1. PtC4N2H8O4 homobilayer: ML-r²SCAN+rVV10 (remark: this method failed a lab check) reversible work of separation per unit interface area 0.40 J m⁻²
2. SrPS3 homobilayer: ML-r²SCAN+rVV10 (remark: this method failed a lab check) reversible work of separation per unit interface area 0.23 J m⁻²
3. bilayer HfGeS: ML-r²SCAN+rVV10 (remark: this method failed a lab check) reversible work of separation per unit interface area 0.44 J m⁻²
4. RhNiS4 homobilayer: ML-r²SCAN+rVV10 (remark: this method failed a lab check) reversible work of separation per unit interface area 0.73 J m⁻²
5. bilayer VSe2Br2 (group 12): ML-r²SCAN+rVV10 (remark: this method failed a lab check) reversible work of separation per unit interface area 0.23 J m⁻²
6. NaZr2O4(OH) homobilayer: ML-r²SCAN+rVV10 (remark: this method failed a lab check) reversible work of separation per unit interface area 0.49 J m⁻²
7. AlAsS4 homobilayer: ML-r²SCAN+rVV10 (remark: this method failed a lab check) reversible work of separation per unit interface area 0.22 J m⁻²
8. TaTe4Br homobilayer: ML-r²SCAN+rVV10 (remark: this method failed a lab check) reversible work of separation per unit interface area 0.30 J m⁻²
9. bilayer Mn3Te4: ML-r²SCAN+rVV10 (remark: this method failed a lab check) reversible work of separation per unit interface area 0.51 J m⁻²
10. bilayer PdTe5: ML-r²SCAN+rVV10 (remark: this method failed a lab check) reversible work of separation per unit interface area 0.45 J m⁻²
11. FeBr3 homobilayer: ML-r²SCAN+rVV10 (remark: this method failed a lab check) reversible work of separation per unit interface area 0.20 J m⁻²
12. bilayer VOI3: ML-r²SCAN+rVV10 (remark: this method failed a lab check) reversible work of separation per unit interface area 0.22 J m⁻²
13. SnBi2S4 homobilayer: ML-r²SCAN+rVV10 (remark: this method failed a lab check) reversible work of separation per unit interface area 0.28 J m⁻²
14. InI3 homobilayer: ML-r²SCAN+rVV10 (remark: this method failed a lab check) reversible work of separation per unit interface area 0.19 J m⁻²
15. Hf5P2S4 homobilayer: ML-r²SCAN+rVV10 (remark: this method failed a lab check) reversible work of separation per unit interface area 0.39 J m⁻²
16. YGeTe homobilayer: ML-r²SCAN+rVV10 (remark: this method failed a lab check) reversible work of separation per unit interface area 0.37 J m⁻²